# Approximate values from a learned model for real and hypothetical materials (not calculations)

Compound  Symmetry  Case  Theory  Remark  Result
cubic ordered Mg₀.₂₅Zn₀.₇₅Se  P4̄3m  -  an ML model of an optimally tuned hybrid with spin-orbit coupling  -  predicted VBM–CBM gap 3.13 eV
orthorhombic Tl₂SnS₃  Pnma  -  ML-r2SCAN+rVV10  -  predicted VBM–CBM gap 1.21 eV
Zr4ZnCo2Cu3Ag3  C2/m  (10-1) surface  ML-BEEF-vdW, on RPBE's structures  -  adsorption energy ΔE_ads of OOH calculated with the BEEF-vdW functional 1.98 eV
(0001) trigonal Y₃ScC₂S₂ surface  P3m1  from the bulk band edges  ML-hybrid DFT (HSE06)  -  E_vac − E_VBM 5.46 eV
monoclinic Bi₂Zn₁₃CoO₈F₂₄  P2/m  -  ML-DFT (r2SCAN)  -  clamped-ion permittivity ε_∞ computed with the r2SCAN functional 3.70
amorphous GeO₂-SnO₂-In₂O₃ (molar ratio 43.4:42.3:14.3)  -  -  ML-DFT (r2SCAN)  a learned potential made the glass  static relative permittivity 12.5
ZnSiO3  R-3  -  ML-hybrid DFT (HSE06)  -  high-frequency dielectric constant ε_∞ 3.41
orthorhombic Be₃SiS₅  C222₁  neutral S monovacancy, S-rich chemical potentials  ML-DFT (r2SCAN)  -  E_f 3.39 eV
hexagonal MoS₂(0001) contacted by body-centered cubic W(110)  -  -  ML-r2SCAN+rVV10 with HSE06 band edges  this method failed a lab check  n-type Schottky barrier 0.67 eV
W2Ir3Ga  P4/mmm  neutral Ir vacancy, Ir-rich  ML-DFT (r2SCAN)  -  E_f 2.52 eV
amorphous BaO/Nb₂O₅-doped Ta₂O₅ (14.8 mol% BaO and 5.6 mol% Nb₂O₅)  -  -  ML-r2SCAN+rVV10  a learned potential made the glass  elastic modulus 84 GPa
monoclinic Li₃MgIn₃HgTe₈  P2₁  -  ML-r2SCAN+rVV10  without LO-TO splitting  highest Γ-point phonon frequency 338 cm-1